{"compound": "ZnCsAsO₃", "space_group": "P2₁/c", "method": "ML-r2SCAN+rVV10 shifted to the HSE06 gap", "photovoltaic efficiency limit of a 0.5 μm film from direct optical transitions [%]": 0}
{"compound": "Ta3AsS6", "space_group": "Cmc21", "method": "ML-r2SCAN+rVV10 shifted to the HSE06 gap", "photovoltaic efficiency limit of a 0.5 μm film from direct optical transitions [%]": 17}
{"compound": "TiTl₂NaI₆", "space_group": "P2₁", "method": "ML-r2SCAN+U+rVV10 shifted to the HSE06 gap", "photovoltaic efficiency limit of a 0.5 μm film from direct optical transitions [%]": 10}
{"compound": "S4O5F3", "space_group": "P1", "method": "ML-r2SCAN+U shifted to the HSE06 gap", "photovoltaic efficiency limit of a 0.5 μm film from direct optical transitions [%]": 3}
{"compound": "Cd₃NiO₈", "space_group": "R-3m", "method": "ML-r2SCAN+rVV10 shifted to the HSE06 gap", "photovoltaic efficiency limit of a 0.5 μm film from direct optical transitions [%]": 12}
{"compound": "AlSr₆N₅", "space_group": "P6₃/mcm", "method": "ML-r2SCAN shifted to the HSE06 gap", "photovoltaic efficiency limit of a 0.5 μm film from direct optical transitions [%]": 19}
{"compound": "In₃AsSe₃", "space_group": "Cm", "method": "ML-r2SCAN+rVV10 shifted to the HSE06 gap", "photovoltaic efficiency limit of a 0.5 μm film from direct optical transitions [%]": 22}
{"compound": "Tl2Hf(BO3)2", "space_group": "R-3m", "method": "ML-r2SCAN+rVV10 shifted to the HSE06 gap", "photovoltaic efficiency limit of a 0.5 μm film from direct optical transitions [%]": 0}
{"compound": "NdAl₃La₄O₁₂", "space_group": "R32", "method": "ML-r2SCAN shifted to the HSE06 gap", "photovoltaic efficiency limit of a 0.5 μm film from direct optical transitions [%]": 0}
{"compound": "TcITe", "space_group": "P2₁/m", "method": "ML-r2SCAN+rVV10 shifted to the HSE06 gap", "photovoltaic efficiency limit of a 0.5 μm film from direct optical transitions [%]": 24}
{"compound": "HoYAg2Se4", "space_group": "Cmm2", "method": "ML-r2SCAN shifted to the HSE06 gap", "photovoltaic efficiency limit of a 0.5 μm film from direct optical transitions [%]": 10}
{"compound": "In₄O₅F₃", "space_group": "P1", "method": "ML-r2SCAN+U shifted to the HSE06 gap", "photovoltaic efficiency limit of a 0.5 μm film from direct optical transitions [%]": 10}
{"compound": "Zn4PtTi2O10", "space_group": "Cmce", "method": "ML-r2SCAN shifted to the HSE06 gap", "photovoltaic efficiency limit of a 0.5 μm film from direct optical transitions [%]": 1}
{"compound": "AcFr₃Sb₂O₆", "space_group": "P-3m1", "method": "ML-r2SCAN shifted to the HSE06 gap", "photovoltaic efficiency limit of a 0.5 μm film from direct optical transitions [%]": 0}
{"compound": "MnAm2(SO4)2(TeO3)2", "space_group": "P-1", "method": "ML-r2SCAN shifted to the HSE06 gap", "photovoltaic efficiency limit of a 0.5 μm film from direct optical transitions [%]": 2}
{"compound": "HfPdNaF₇", "space_group": "Pnna", "method": "ML-r2SCAN shifted to the HSE06 gap", "photovoltaic efficiency limit of a 0.5 μm film from direct optical transitions [%]": 0}